Rough figures, taken from calculations and perturbed at random.

The impurity segregation energy (interface minus bulk GaAs) for interfacial Mg occupying Al or Ga lattice sites in the Al0.25Ga0.75As/GaAs(001) heterostructure (2D concentration of 1.56×10¹⁴ atoms per cm²), according to approximate DFT (r2SCAN), is about 0.1 eV.
Method: approximate DFT (r2SCAN); property: dopant segregation energy (interface minus Si bulk); structure: Zn incorporated on Ge or Si sites at the boundary between the Si0.5Ge0.5 layer and the underlying Si(110) (2D concentration of 0.6×10¹⁴ atoms per cm²) (remark: the alloy is an ordered stand-in); value: about -0.5 eV.
Going by approximate DFT (r2SCAN), the impurity segregation energy (interface minus bulk In0.5Al0.5As) for F as an interstitial at the interface of In0.5Al0.5As on In0.5Ga0.5As(001) (0.72×10¹⁴ per cm²) should be -0.04 eV.
We report the approximate DFT (r2SCAN) dopant segregation energy (interface minus Si bulk) for Zn incorporated on Ge or Si sites at the boundary between the Si0.5Ge0.5 layer and the underlying Si(001) (2D concentration of 1.69×10¹⁴ atoms per cm²) (remark: the alloy is an ordered stand-in) as about -0.42 eV.
Estimated impurity segregation energy (interface minus bulk GaN) for Sn in place of Ga or In at the interface of In0.25Ga0.75N on GaN(0001) (2.85×10¹⁴ per cm²) (approximate hybrid DFT (HSE06)): -0.26 eV.
[approximate hybrid DFT (HSE06)] The dopant segregation energy (interface minus Si bulk) for F in an interfacial interstitial site of the Ge-on-Si(001) heterostructure (2D concentration of 1.69×10¹⁴ atoms per cm²) is about -0.2 eV.
What does approximate DFT (r2SCAN) give for the dopant segregation energy (interface minus Si bulk) of Mg in place of Ge or Si at the interface of Ge on Si(001) (0.84×10¹⁴ per cm²)? about -1.03 eV.
Checked the approximate DFT (r2SCAN) impurity segregation energy (interface minus bulk Al0.25Ga0.75N) for substitutional Sb on the N site at the Al0.25Ga0.75N/GaN(0001) interface (2D concentration of 2.85×10¹⁴ atoms per cm²) and got about -0.4 eV.
Within the approximate DFT (r2SCAN) approximation, the dopant segregation energy (interface minus Ge bulk) for Zn_Ge or Zn_Si at the Ge/Si0.25Ge0.75(001) heterointerface (2D concentration of 1.59×10¹⁴ atoms per cm²) (remark: the alloy is an ordered stand-in) takes the value about 0.05 eV.
For N in place of Ge or Si at the interface of Si0.75Ge0.25 on Si(001) (0.84×10¹⁴ per cm²) (remark: another sort of site lies lower; the alloy is an ordered stand-in; a nearly equal site gives another shift), the dopant segregation energy (interface minus Si bulk) expected from approximate DFT (r2SCAN) is -0.13 eV.
Our approximate hybrid DFT (HSE06) estimate of the dopant segregation energy (interface minus Ge bulk) for In_Ge or In_Si at the Ge/Si0.25Ge0.75(001) heterointerface (2D concentration of 1.59×10¹⁴ atoms per cm²) (remark: the alloy is an ordered stand-in) is 0.0 eV.
Our approximate DFT (r2SCAN) estimate of the dopant segregation energy (interface minus Si bulk) for Sb incorporated on Ge or Si sites at the boundary between the Si0.5Ge0.5 layer and the underlying Si(111) (2D concentration of 0.65×10¹⁴ atoms per cm²) (remark: the alloy is an ordered stand-in) is about -0.1 eV.
Density functional theory with approximate hybrid DFT (HSE06) puts the impurity segregation energy (interface minus bulk Si0.5Ge0.5) for C_Ge or C_Si at the Si0.5Ge0.5/Ge(001) heterointerface (2D concentration of 1.55×10¹⁴ atoms per cm²) (remark: the alloy is an ordered stand-in) at 0.00 eV.
